Neural-network predictions for possibly hypothetical materials (not calculations)

Calculations on Rh$_{9}$Pd$_{3}$Sn$_{8}$La$_{6}$Sr$_{4}$ (No. 160) with ML-DFT-r2SCAN yield a B$_{0}$ of 78 GPa. With an ML model of a dielectric-dependent hybrid + spin-orbit coupling, we obtain for the SrHfO$_{3}$–CaHf$_{x}$Ti$_{1-x}$O$_{3}$ (x = 0.5) heterointerface, strained to AgTaO$_{3}$ (001) (remark: this method failed a lab check) a valence band step from CaHf$_{0.5}$Ti$_{0.5}$O$_{3}$ to SrHfO$_{3}$ of -0.23 eV. With ML-DFT-r2SCAN, we obtain for Zr2Rh4GaSb3 (P-4m2) an E$_{form}$ of -0.70 eV atom⁻¹. With ML-r2SCAN and r2SCAN+rVV10, we obtain for spinel MgLu$_{2}$S$_{4}$ a low-frequency dielectric constant of 11.5. With ML-DFT-HSE06, we obtain for Ge vacancy in Ca2GeO4 (Fddd) (remark: further charges may be stable) a transition level ε(+/0) measured from the VBM of 2.22 eV. Calculations on Ba7Zn4Cu2Ge3O19 (P21/c) with ML-DFT-r2SCAN (remark: without LO-TO splitting) yield a top zone-centre optical mode of 792 1/cm. Calculations on a NiSi contact to AlGaN$_{2}$ (0001) with ML-DFT-r2SCAN yield an interfacial energy σ of 1.40 J/m². Calculations on Pt$_{3}$La$_{2}$As (No. 69) with ML-DFT-r2SCAN yield a plasma energy of 2.16 eV.